## amorphous SiO₂/HfO₂ interface modified by an oxide layer of 75 at.% Nb and 25 at.% Pr on a cation basis
ML-DFT (r2SCAN) results
remark: a learned potential made the glass; this method failed a lab check; the HfO2 is largely crystalline
threshold shift: -0.256 V

## amorphous SiO₂/HfO₂ interface modified by an oxide layer of 75 at.% Lu and 25 at.% Ca on a cation basis
ML-DFT (r2SCAN) results
remark: a learned potential made the glass; this method failed a lab check; the HfO2 is largely crystalline
threshold shift: -0.420 V